Formula, Space group, Case, Theory, Frequency below which heat is carried (90%) [cm-1]
KRbEuTaO5, "P4/nmm, tetragonal", at 300 K, ML-r²SCAN, 255
HfCO4, "Cmmm, orthorhombic", at 300 K, ML-r²SCAN, 219
AlTiVO6, "P1, triclinic", at 300 K, ML-r²SCAN, 249
CsLaSiSbAuS6, "P-1, triclinic", at 300 K, ML-r2SCAN+rVV10, 104